Estimates from a network trained on simulations

ML-HSE06 gives the SnTiMg2O6 (01-12) surface (R-3) (from the bulk band edges) an ionization energy of 7.55 eV.
ML-HSE06 gives the Sr6YAlB6O18 (3-2-12) surface (R-3) (from the bulk band edges) an ionization energy of 7.17 eV.